amorphous Ta60Se40 oxynitride with 33% N by an ML model of a learned potential => density 5.9 g/cm³
amorphous gallium-antimony-selenium (8 at.% Ga, 5 at.% Sb and 87 at.% Se) by an ML model of a learned potential => density 4.3 g/cm³
a-Si₂₅.₅Sr₁₄.₃O₅₀N₁₀.₂ by an ML model of a learned potential => density 3.3 g/cm³
amorphous gallium-germanium-silicon-tellurium-sulfur (10 at.% Ga, 12 at.% Ge, 11 at.% Si, 33 at.% Te and 34 at.% S) by an ML model of a learned potential => density 3.9 g/cm³